Estimates from a network trained on simulations for known or invented materials (not simulated directly).

Formula; Space group; Method; Remark; Result
RhP3O9; C2221; ML-HSE06; -; high-frequency relative permittivity 2.93
InSnBiP; P-1; ML-r2SCAN; -; plasma frequency 4.36 eV
a-SiO2/(Lu,Eu)O_x/a-HfO2 (Lu:Eu = 75:25 in the interlayer); -; ML-r2SCAN; "a learned potential made the glass; this method failed a lab check; the HfO2 is largely crystalline"; change in threshold voltage -0.302 V
Y4Ir7Ge6; P-3; ML-PBEsol; -; ρ(300 K) 70 μΩ-cm